A fitted model's guesses.

[ML-r²SCAN with HSE06 band edges] Sc3FeC4/Ge (110) (remark: this method failed a lab check): electron injection barrier = 0.5 eV
[ML-r²SCAN with HSE06 band edges] PdSn4 on 6H-SiC(0001) (remark: this method failed a lab check): electron injection barrier = 1.2 eV
[ML-r²SCAN with HSE06 band edges] Ta/BP (001) (remark: this method failed a lab check): electron injection barrier = 0.9 eV
[ML-r²SCAN with HSE06 band edges] La4Rh3/H-terminated diamond (001) (remark: this method failed a lab check): electron injection barrier = 3.3 eV
[ML-r²SCAN with HSE06 band edges] MoAl5/F-terminated diamond (001) (remark: this method failed a lab check): electron injection barrier = 1.2 eV
[ML-r²SCAN with HSE06 band edges] Ti2AlC on Si(110), with segregated Sr (remark: this method failed a lab check): electron injection barrier = 0.3 eV
[ML-r²SCAN with HSE06 band edges] ZrCu5/Si (001), with B segregated at the interface (remark: this method failed a lab check): electron injection barrier = 0.3 eV
[ML-r²SCAN with HSE06 band edges] ZrW2/AlN (0001) (remark: this method failed a lab check): electron injection barrier = 3.1 eV
[ML-r²SCAN with HSE06 band edges] VIr3/Ga2AsSb (110) (remark: this method failed a lab check): electron injection barrier = 0.1 eV
[ML-r²SCAN with HSE06 band edges] ZrNi2Ga/AlGaN2 (10-10) (remark: this method failed a lab check): electron injection barrier = 1.8 eV
[ML-r²SCAN with HSE06 band edges] Ni3B/6H-SiC (0001) (remark: this method failed a lab check): electron injection barrier = 1.2 eV
[ML-r²SCAN with HSE06 band edges] ZrAg/CdSe (0001) (remark: this method failed a lab check): electron injection barrier = -0.4 eV